orthorhombic Be2CuP2N5 in C2221, vanadium incorporated on the Cu sublattice
functional: ML-r²SCAN with HSE06 band edges
remark: further charges may be stable
(1+/0) CTL above the VBM: 2.7 eV

LiZnP(110) [F-43m]/AgAlS2(101) [I-42d] stack
functional: ML-r²SCAN+rVV10 with HSE06 band edges
ΔE_v (film relative to the substrate): 1.3 eV

cubic ZnRh2Ti in Fm-3m
functional: ML-HSE06
estimated VBM–CBM gap: 0.0 eV

monoclinic ReEuSr2O6 in P21/c
functional: ML-r²SCAN
ΔE_f: -2.8 eV/atom